These calculated values have been blurred a little, so none is exact

approximate HSE06 predicts that Ca on the Zr sublattice next to La on the Zr sublattice in monoclinic ZrO2 (space group P21/c) (remark: the host may rearrange around Ca_Zr–La_Zr(-1)) has a -1/-3 charge-state transition energy above the VBM of 1.39 eV.

approximate HSE06 gives substitutional Lu on the Hf sublattice in HfO2 (space group Pca21) (remark: the host may rearrange around Lu_Hf(+1)) a transition level above valence band (+1/0) of 0.26 eV.

approximate HSE06 gives the nearest-neighbour pair of one N atom in place of a host O atom and N substituting for O in β-Ga2O3 a ε(+2/0) referenced to the valence band edge of 1.79 eV.

approximate HSE06 predicts that a complex of nitrogen on the oxygen site and silicon at a hafnium site in hafnon, HfSiO4 (remark: N_O–Si_Hf(+4) may not be converged) has a ε(+4/+3) − E_V of 0.64 eV.

approximate HSE06 gives B on N's site next to O on N's site in bulk hexagonal BN a 0/-1 ionization level above the VBM of 3.39 eV.

approximate HSE06 predicts that a single Sn atom replacing Ga in the first coordination shell of one F atom in place of a host O atom in InGaZnO4 (space group P2/m) (an ordered alloy) has a +2/0 thermodynamic level (from VBM) of 2.59 eV.

approximate HSE06 predicts that the Hf_Al-Li_Al pair in 2H-AlN has a location of ε(0/-1) above the valence band edge of 0.85 eV.

approximate HSE06 predicts that Cl at a S site next to a V_S vacancy in 2H-WS2 (space group P63/mmc) has a 0/-1 level, VBM-referenced of 0.65 eV.

approximate HSE06 gives Nb substituting for Ti paired with Mg at a site normally held by Ti at nearest-neighbour distance in anatase TiO2 (remark: the host may rearrange around Mg_Ti–Nb_Ti(+1)) a E(+1/-1) − E_VBM of 1.09 eV.

approximate HSE06 predicts that Hf on the Y site paired with interstitial H in bixbyite Y2O3 has a +2/0 level relative to the VBM of 2.73 eV.

approximate HSE06 gives the first-neighbour pair formed by interstitial F and Mg at a site normally held by Si in 4H-SiC a -1/-3 thermodynamic level (from VBM) of 2.14 eV.

approximate HSE06 predicts that the first-neighbour pair formed by Sb substituting for Ge and H at an interstitial site in rutile GeO2 (space group P42/mnm) (remark: at or just beyond a band edge in HSE06) has a E(+2/0) − E_VBM of 3.63 eV.

approximate HSE06 predicts that a nearest-neighbor pair of Ga at an In site and a C atom occupying an O site in c-In2O3 (remark: C_O–Ga_In(+6) may not be converged) has a position of the +6/+4 level above the VBM of 1.53 eV.

approximate HSE06 predicts that a complex of Cd at a Ga site and Si in place of one Ga atom in wurtzite GaN has a transition level above valence band (+1/0) of 0.18 eV.

approximate HSE06 predicts that the Hf_Si-V_N complex in β-Si3N4 has a transition level above valence band (0/-1) of 3.33 eV.

approximate HSE06 predicts that carbon on the oxygen site next to germanium replacing a silicon atom in alpha-quartz SiO2 (space group P3221) (remark: C_O–Ge_Si can rearrange into a lower defect) has a -1/-2 thermodynamic level (from VBM) of 5.72 eV.